Estimates from a network trained on simulations for materials that may not exist (not calculations)

When the orthorhombic Ga<sub>5</sub>Co<sub>2</sub>O<sub>10</sub> (131) surface [Fddd] (from the bulk band edges) is calculated with ML-HSE06, the ionization energy is 7.08 eV.

We ran ML-r2SCAN on Pd alloyed with Br (T = 900 K) and found that its free energy of segregation to grain boundaries is -0.71 eV.

We ran ML-r2SCAN on tetragonal TiCo<sub>2</sub>Cu [P4/mmm] and found that its formation energy is -0.13 eV/atom.

We ran ML-r²SCAN+rVV10, from the Fermi surface on tetragonal K<sub>2</sub>HfSe<sub>2</sub>Cl [I4mm] and found that its mean plasma frequency is 2.32 eV.

We ran ML-HSE06 + spin-orbit coupling on the In<sub>0.4375</sub>Ga<sub>0.5625</sub>As–In<sub>0.1875</sub>Ga<sub>0.8125</sub>As heterointerface, strained to AlAs<sub>0.8125</sub>Sb<sub>0.1875</sub> (001) (remark: this method failed a lab check) and found that its electron barrier from the first layer into the second is 0.11 eV.

When the cubic Ti<sub>13</sub>Mo<sub>4</sub>Pt<sub>15</sub>O<sub>6</sub> (100) surface [Pm-3m] is calculated with ML-r2SCAN, the surface energy is 1.95 J/m2.

When a-Te<sub>24.9</sub>Y<sub>10.2</sub>O<sub>65</sub> is calculated with ML-HSE06 (remark: a learned potential made the glass), the predicted gap with tail states is 3.68 eV.

We ran ML-r2SCAN on Sc5Si3 on Si(111), with segregated As and found that its interface energy is 0.24 J/m².

We ran ML-r2SCAN on tetragonal Cu<sub>6</sub>ZnFe<sub>2</sub>Sn<sub>3</sub>S<sub>12</sub> [I-4] and found that its electronic permittivity is 10.2.

We ran ML-r2SCAN on the orthorhombic Tm<sub>2</sub>AgSb (101) surface [Cmcm] and found that its surface energy is 0.91 J/m2.

We ran ML-r²SCAN+rVV10 on CsRb2Cu3As2 [R-3m] and found that its formation energy is -0.39 eV/atom.

We ran ML-r2SCAN on hexagonal YHfP [P-62m] and found that its bulk modulus is 111 GPa.